Machine-learning estimates for possibly hypothetical materials (not calculations)

[ML-r2SCAN+rVV10] La3MoAs5 (space group P2_1/m): interband ε_2 at 1.25 eV = 14